Within ML-hybrid DFT (HSE06), a-(Ga2O3)0.61(Ta2O5)0.34(Y2O3)0.05 (remark: a learned potential made the glass) is found to have an estimated bandgap energy with band tails included of 4.72 eV.